# Output of a DFT surrogate (not calculations)

ML-DFT (r2SCAN) predicts that CuNiSeS (I2_12_12_1) has a Θ_D from the first moment of the phonon DOS of 353 K.
ML-r2SCAN+rVV10 gives Ca3Sr3As4Bi2 (Cm) a Θ_D from the first moment of the phonon DOS of 235 K.
ML-r2SCAN+rVV10 gives Ga2Ba3Cu2As2S10 (C2/m) a Θ_D from the first moment of the phonon DOS of 350 K.
ML-r2SCAN+rVV10 gives TaSeI (R3m) a Θ_D from the first moment of the phonon DOS of 271 K.
ML-r2SCAN+rVV10 predicts that Sr2SiAg6Ge3Se6S6 (P1) has a Θ_D from the first moment of the phonon DOS of 309 K.
ML-DFT (r2SCAN) gives CaAgZnF6 (P312) a Θ_D from the first moment of the phonon DOS of 443 K.
ML-DFT (r2SCAN) predicts that ZnAl2P2S (I4_1/acd) has a Θ_D from the first moment of the phonon DOS of 525 K.
ML-DFT (r2SCAN) gives Mg6CrF8 (Fm-3m) a Θ_D from the first moment of the phonon DOS of 550 K.
ML-r2SCAN+rVV10 gives K3Rh3NpS8 (R-3m) a Θ_D from the first moment of the phonon DOS of 402 K.
ML-DFT (r2SCAN) gives ZnAl2GeN4 (I-42m) a Θ_D from the first moment of the phonon DOS of 912 K.
ML-r2SCAN+rVV10 predicts that CsCu3S2 (P-3m1) has a Θ_D from the first moment of the phonon DOS of 324 K.
ML-DFT (r2SCAN) predicts that GaCr3TiSe8 (R3m) has a Θ_D from the first moment of the phonon DOS of 339 K.